Formula	Symmetry	System	Method	Remark	Result
Nd6O7Se2	P-3m1	-	ML-r²SCAN	-	E_f -3.42 eV per atom
Pd(111)/1L MoTe2 junction	-	-	ML-r²SCAN+rVV10	-	work of adhesion W_adh for rigid separation 1.59 J m⁻²
MgGa2SnAs4	P-1, No. 2	Sn_{Ga} center	ML-r²SCAN+rVV10 with HSE06 band edges	further charges may be stable	E(0/+1) - E_VBM 1.10 eV
RbBa6Ag2O9	P1, No. 1	-	ML-r²SCAN	-	shear modulus μ 31.0 GPa
Na3SrB5O10	P-1, No. 2	V_{O}^0 center, under oxygen-rich conditions	ML-GGA-PBEsol	-	ΔEf 5.64 eV
RbInH3	P-62m, No. 189	-	ML-HSE	-	estimated band-gap energy 3.11 eV
Rh2NbIn	Fm-3m, No. 225	-	ML-r²SCAN+rVV10	-	estimated band-gap energy 0.00 eV
CaLa2P5Ru4Rh4	P4/mmm, No. 123	-	ML-GGA-PBEsol	-	electron-phonon resistivity at 300 K 28.1 micro-ohm cm
(210) CuZnGeO4 surface	P4122, No. 91	-	ML-r²SCAN	-	surface energy γ 1.30 J m⁻²
La2Ge3	P21/m, No. 11	-	ML-r²SCAN	-	B0 65 GPa
TlGeSe3	P31, No. 144	-	ML-r²SCAN+rVV10	-	mh* 1.44 m0
amorphous Co39Y34Si27 oxynitride with 6% N	-	-	ML-r²SCAN+rVV10	a learned potential made the glass	formation energy relative to the pure elements -2.88 eV per atom
Mg2CaB2N4	R-3m	-	ML-HSE	-	E_f -1.04 eV per atom
MnCrTi(PO4)3	R3c, No. 161	-	ML-r²SCAN+U and HSE06	-	static dielectric constant ε0 10.0
Y3Au2Zn3	Cmcm, No. 63	-	ML-r²SCAN	-	unscreened plasma frequency 3.30 eV
non-crystalline As33Sb26Si5Se36	-	-	ML-r²SCAN	a learned potential made the glass	static dielectric constant ε0 19.5
non-crystalline Si0.79Al0.21O1.548N0.231	-	-	ML-r²SCAN	a learned potential made the glass	estimated electronic band gap taking tail states into account 4.20 eV
RuAl(110) on LaInO3(001) (orthorhombic perovskite structure)	-	-	ML-r²SCAN+rVV10 with HSE06 band edges	-	n-type Schottky barrier 1.35 eV
(AsH4)2S6O8As6	C2/m, No. 12	-	ML-r²SCAN+rVV10	-	E_f -0.67 eV per atom
LiGaSiO4	P-1, No. 2	-	ML-r²SCAN	-	mh* 6.6 m0
Cs3IO5	Cmcm, No. 63	Ag_{Cs} center	ML-r²SCAN with HSE06 band edges	further charges may be stable	E(-1/0) - E_VBM 3.22 eV
(110) RbKTe3 surface	Cmc21, No. 36	-	ML-r²SCAN	-	surface energy γ 0.16 J m⁻²
amorphous Ge42Ti23Ta19Si16 oxide	-	-	ML-r²SCAN with HSE06's shift	a learned potential made the glass; this method failed a lab check	estimated Tauc gap 4.73 eV
PdCoO2/In2AsP(110) metal-semiconductor junction	-	-	ML-r²SCAN	-	interface energy per unit area -1.65 J m⁻²